Machine-learning estimates, not calculations

Formula  Case  Method  Migration barrier [eV]
3C-SiC  migration of the Mo_C–V_C pair, +1 charge state  ML-r2SCAN  5.9